* monolayer SnSe on Re(0001): ML-r2SCAN+rVV10 with HSE06 band edges (remark: this method failed a lab check) barrier height ΦBn 0.73 eV
* Sc12Ta3VBi3Mo in C2/m: ML-DFT (r2SCAN) formation energy per atom -0.23 eV atom⁻¹
* rhombohedral Ta3Se4S2 in R3m: ML-r2SCAN+rVV10 elastic shear modulus 28.6 GPa
* cubic Ni21Sn2As6 in Fm-3m: ML-DFT (PBEsol) electrical resistivity at 300 K 30.1 uOhm cm
* AsBV2O8 in R-3: ML-r2SCAN+U elastic shear modulus 26.2 GPa
* monoclinic BaSeO3 in P2_1/m: ML-DD-r2SCANH with spin-orbit coupling estimated band-gap energy 6.64 eV
* rhombohedral La2YAg2Al7 in R-3m: ML-DFT (r2SCAN) elastic shear modulus 55 GPa
* orthorhombic La4AuGeN(010) surface in Cmcm: ML-DFT (r2SCAN) surface formation energy 0.67 J m⁻²
* trigonal Cs3Y6Sb2AsTe6(2-1-12) surface in P-31m: ML-r2SCAN+rVV10 ionization energy 3.93 eV
* cubic MgZrRhZn in F-43m, neutral vacancy on the Mg sublattice (VMg), magnesium-rich environment: ML-DFT (r2SCAN) E_form 0.99 eV
* trigonal Ti2NH2 in P-3m1: ML-DFT (r2SCAN) electrical resistivity at 300 K 18.0 uOhm cm
* orthorhombic Th(SeO4)(OH)2 in Pnma: ML-DFT (r2SCAN) εs 9.5
* tetragonal MgGeP2(211) surface in P-4m2: an ML model of the study of adsorption in HSE06+D4 (starting from r2SCAN's structures) H adsorption energy (HSE06+D4) -0.43 eV
* Ti3InN (111) [Pm-3m]/ZrO2 (001) [P4_2/nmc], coincidence cell 3: ML-r2SCAN+rVV10 with HSE06 band edges (remark: this method failed a lab check) barrier height ΦBn 0.84 eV
* amorphous 38.6SnO2-33GeO2-13.6In2O3-14.8ZnO (mol%): ML-r2SCAN+rVV10 (remark: a learned potential made the glass) volumetric mass density 5.95 g/cm3
* a-HfO2 with a crystalline VMo metal gate: ML-DFT (r2SCAN) (remark: a learned potential made the glass) work of separation with slabs frozen at the interface geometry 2.88 J m⁻²
* hexagonal Mg5Al3N in P6_3/mcm: ML-DFT (r2SCAN) intraband plasma frequency 4.66 eV
* tetragonal ZnCuSe2 in P-4m2: ML-DFT (r2SCAN) elastic shear modulus 17.7 GPa
* trigonal Er3Zr4Cd2P6C8 in P3m1: ML-DFT (r2SCAN) formation energy per atom -0.77 eV atom⁻¹
* GaN (10-10) [P6_3mc] deposited on Ca2Ge (100) [Pnma]: ML-r2SCAN+rVV10 with HSE06 band edges valence band offset Ev(GaN) − Ev(Ca2Ge) -2.23 eV
* orthorhombic BaMnTaN3 in Pna2_1: ML-DFT (r2SCAN) hole effective mass 6.6 mₑ
* amorphous S89Y11 oxide: ML-DFT (r2SCAN) (remark: a learned potential made the glass) energy of formation per atom -2.17 eV atom⁻¹
* amorphous 81.7SiO2-10.7B2O3-7.7P2O5 (mol%): ML-r2SCAN+rVV10 (remark: a learned potential made the glass) volumetric mass density 2.19 g/cm3
* monoclinic KCaAsTe3 in P2_1/c, As on the K site (AsK): ML-r2SCAN+rVV10 with HSE06 band edges (remark: further charges may be stable) (+/0) donor level above the valence band 0.60 eV
* triclinic NaLi7Cd4Ge4 in P1: ML-DFT (r2SCAN) B0 43.1 GPa
* K2AcPuO6 in P21/c: ML-DFT (r2SCAN) hole effective mass 3.7 mₑ
* Nd2Mo2O7 in I41/a: ML-hybrid DFT (HSE06) ε_inf 5.93
* BeAu/α-Ga2O3 (0001) interface: ML-r2SCAN with HSE06 band edges (remark: this method failed a lab check) barrier height ΦBn 0.18 eV
* triclinic Tl12RaSc13SbS25 in P1: ML-DFT (r2SCAN) formation energy per atom -1.57 eV atom⁻¹
* BaS2F10 in C2/c, (20-1) surface, from the bulk band edges: ML-r2SCAN+rVV10 ionization energy 8.17 eV
* single-layer BiOI/VTe2 interface: ML-r2SCAN+rVV10 with HSE06 band edges (remark: this method failed a lab check) barrier height ΦBn 0.05 eV
* tetragonal LiZn2AlTe4 in I-42m: ML-DFT (r2SCAN) isotopically pure average lattice thermal conductivity at 300 K (r2SCAN, BTE) 9.9 W/(m·K)